Formula, Theory, Remark, Young's modulus of elasticity [GPa]
amorphous Hf0.33Al0.29Zr0.21Y0.17O1.77, ML-r2SCAN+rVV10, a learned potential made the glass, 141